Estimated by a model fitted to DFT

We ran ML-predicted r2SCAN+rVV10 on a film of bcc Nb(100) on hexagonal Zr(10-10) and found that its work of separation W_sep is 4.02 J/m².
When a film of cubic BaSnO3(100) on tetragonal MgSiAs2(101) is calculated with ML-predicted r2SCAN+rVV10, the work of separation W_sep is 1.6 J/m².